Estimates for ideal, clean interfaces

{"formula": "cubic LiBr(100) deposited on monoclinic Zn2V2O7(110)", "xc": "estimated r2SCAN+rVV10", "ideal work of separation (W_sep) [J/m^2]": 0.5}